ML estimates for materials that may not exist (not first-principles results).

[ML-r²SCAN] Ca₂MgN₃Zn₄ (space group No. 115): Poisson's ratio σ = 0.28